Values estimated by a neural network for real and hypothetical materials.

formula & method & remark & conduction band discontinuity (barrier for electrons) [eV] \\
\hline
amorphous Dy0.8Al0.2O1.5 on 4H-SiC & ML-r2SCAN with hybrid band edges & a learned potential made the glass; this method failed a lab check; 4f levels left out & 0.20 \\
a-In₀.₇Hf₀.₃O₁.₆₅ on an InGaAs₂ substrate & ML-r2SCAN with hybrid band edges & a learned potential made the glass; this method failed a lab check & 0.38 \\
a-Si₀.₉Bi₀.₁O₁.₁₉N₀.₅₁ on a 4H-SiC substrate & ML-r2SCAN with hybrid band edges & a learned potential made the glass; this method failed a lab check & 1.78 \\
a-Hf₀.₈P₀.₂O₂.₁ on a GaN substrate & ML-r2SCAN with hybrid band edges & a learned potential made the glass; this method failed a lab check & 2.48 \\
a-Sr₀.₆Si₀.₄Te₁.₀₂N₀.₂₅ on a GaN substrate & ML-r2SCAN with hybrid band edges & a learned potential made the glass; this method failed a lab check & 1.19 \\
a-Ta₀.₉Be₀.₁O₂.₃₅ on a GaN substrate & ML-r2SCAN with hybrid band edges & a learned potential made the glass; this method failed a lab check & 1.28 \\
a-LuO₁.₂₉N₀.₁₄ on a 4H-SiC substrate & ML-r2SCAN with hybrid band edges & a learned potential made the glass; this method failed a lab check & -0.09 \\
a-Lu₂O₃ on a 1L MoS₂ substrate & ML-r2SCAN with hybrid band edges & a learned potential made the glass; this method failed a lab check & 3.18 \\
amorphous La2Sn2O7 on InAlAs2 & ML-r2SCAN with hybrid band edges & a learned potential made the glass; this method failed a lab check & 0.22 \\
a-Dy₀.₉Zn₀.₁O₁.₄₅ on a GaN substrate & ML-r2SCAN with hybrid band edges & a learned potential made the glass; this method failed a lab check; 4f levels left out & 1.09 \\
a-Ta₀.₆Si₀.₄O₂.₃ on a 1L WS₂ substrate & ML-r2SCAN with hybrid band edges & a learned potential made the glass; this method failed a lab check & 0.87 \\
a-Be₀.₉Si₀.₁O₁.₁ on a 1L WSe₂ substrate & ML-r2SCAN with hybrid band edges & a learned potential made the glass; this method failed a lab check & 2.90 \\
a-Zr₀.₉Ta₀.₁O₂.₀₅ on a 1L WSe₂ substrate & ML-r2SCAN with hybrid band edges & a learned potential made the glass; this method failed a lab check & 0.95 \\
amorphous Si1O1.45N0.36 on monolayer WSe2 & ML-r2SCAN with hybrid band edges & a learned potential made the glass; this method failed a lab check & 2.05 \\
a-Si₀.₉Ti₀.₁N₁.₉ on a 4H-SiC substrate & ML-r2SCAN with hybrid band edges & a learned potential made the glass; this method failed a lab check & 0.62 \\
a-Sn₀.₆Ta₀.₄O₂.₂ on a 1L WS₂ substrate & ML-r2SCAN with hybrid band edges & a learned potential made the glass; this method failed a lab check & -0.51 \\
a-Hf₀.₉B₀.₁O₁.₉₅ on a Ge substrate & ML-r2SCAN with hybrid band edges & a learned potential made the glass; this method failed a lab check & 2.79 \\
a-B₀.₉Zn₀.₁O₁.₄₅ on a 4H-SiC substrate & ML-r2SCAN with hybrid band edges & a learned potential made the glass; this method failed a lab check & 2.88 \\
amorphous In0.8Si0.2O1.16N0.29 on GaN & ML-r2SCAN with hybrid band edges & a learned potential made the glass; this method failed a lab check & -1.01 \\
amorphous Ti0.8Si0.2O1.71N0.19 on monolayer WSe2 & ML-r2SCAN with hybrid band edges & a learned potential made the glass; this method failed a lab check & -0.17 \\
a-Ti₀.₆Be₀.₄O₀.₉₇N₀.₄₂ on a 4H-SiC substrate & ML-r2SCAN with hybrid band edges & a learned potential made the glass; this method failed a lab check & -0.66 \\
a-In₀.₆Si₀.₄O₁.₇ on an AlGaAs₂ substrate & ML-r2SCAN with hybrid band edges & a learned potential made the glass; this method failed a lab check & -0.82 \\
a-Ba₀.₇La₀.₃O₁.₁₅ on a 4H-SiC substrate & ML-r2SCAN with hybrid band edges & a learned potential made the glass; this method failed a lab check & -0.44 \\
a-Ta₀.₈Nd₀.₂O₂.₃ on a 1L WSe₂ substrate & ML-r2SCAN with hybrid band edges & a learned potential made the glass; this method failed a lab check; 4f levels left out & 0.70 \\
a-Ca₂Ta₂O₇ on a 1L MoTe₂ substrate & ML-r2SCAN with hybrid band edges & a learned potential made the glass; this method failed a lab check & 2.08 \\
a-Y₀.₇Hf₀.₃O₁.₄₁N₀.₁₆ on a 4H-SiC substrate & ML-r2SCAN with hybrid band edges & a learned potential made the glass; this method failed a lab check & 0.18 \\
a-B₀.₈Ba₀.₂O₁.₈ on a 4H-SiC substrate & ML-r2SCAN with hybrid band edges & a learned potential made the glass; this method failed a lab check & 2.32 \\
amorphous Ca0.7Zr0.3O1.3 on monolayer MoS2 & ML-r2SCAN with hybrid band edges & a learned potential made the glass; this method failed a lab check & 3.36 \\
a-La₀.₇Sr₀.₃O₁.₃₅ on a 4H-SiC substrate & ML-r2SCAN with hybrid band edges & a learned potential made the glass; this method failed a lab check & -0.24 \\
amorphous Hf1O1.71N0.19 on monolayer WSe2 & ML-r2SCAN with hybrid band edges & a learned potential made the glass; this method failed a lab check & 1.47 \\
a-Zr₀.₉Sr₀.₁O₁.₉ on a 1L MoS₂ substrate & ML-r2SCAN with hybrid band edges & a learned potential made the glass; this method failed a lab check & 2.34 \\
a-P₀.₉Ga₀.₁O₂.₄ on a 4H-SiC substrate & ML-r2SCAN with hybrid band edges & a learned potential made the glass; this method failed a lab check & 4.47 \\